Machine-learning estimates, not calculations

{"compound": "Ni2In3(01-11)/Nb3Ge(110) junction", "method": "ML-estimated r²SCAN+rVV10", "W_sep [J m⁻²]": 3.3}
{"compound": "Mg(10-11)/Cu3Au(100) junction", "method": "ML-estimated r²SCAN+rVV10", "W_sep [J m⁻²]": 2.5}